# Machine-learning estimates for materials that may not exist

With ML-r²SCAN, we obtain for the (001) surface of KNaBNbO5 [P4/nmm] (from the bulk band edges) an ionization potential (IP) of 4.27 eV.

With ML-HSE06, we obtain for a (111) slab of PuLaBa2O6 [P21/c] (from the bulk band edges) an ionization potential (IP) of 5.82 eV.

Calculations on a (11-22) slab of ZrGa2Sr3O8 [P-3m1] (from the bulk band edges) with ML-HSE06 yield an ionization potential (IP) of 5.70 eV.

With ML-r²SCAN+rVV10, we obtain for a (100) slab of Nb4KrF22 [P-1] (from the bulk band edges) an ionization potential (IP) of 10.36 eV.

With ML-HSE06, we obtain for a (0001) slab of Mg2TeS [P3m1] (from the bulk band edges) an ionization potential (IP) of 6.17 eV.

Calculations on a (001) slab of bismuth phosphate (BiPO4) [I41/a] (from the bulk band edges) with ML-HSE06 yield an ionization potential (IP) of 8.27 eV.

With ML-HSE06, we obtain for the (031) surface of PbAl2S4 [Ama2] (from the bulk band edges) an ionization potential (IP) of 7.15 eV.

Calculations on the (100) surface of Rb3NdV2O8 [P21/m] (from the bulk band edges) with ML-r²SCAN (remark: 4f levels left out) yield an ionization potential (IP) of 5.01 eV.

With ML-r²SCAN, we obtain for the (302) surface of CaTaZnCrO6 [Pm] (from the bulk band edges) an ionization potential (IP) of 6.01 eV.

Calculations on the (010) surface of NdP5 [P21/m] (from the bulk band edges) with ML-HSE06 (remark: 4f levels left out) yield an ionization potential (IP) of 4.85 eV.

Calculations on a (0001) slab of Ru2BaO6 [P-31m] (from the bulk band edges) with ML-r²SCAN yield an ionization potential (IP) of 3.09 eV.

With ML-HSE06, we obtain for a (110) slab of Cr2TlRb3O8 [F-43m] (from the bulk band edges) an ionization potential (IP) of 6.90 eV.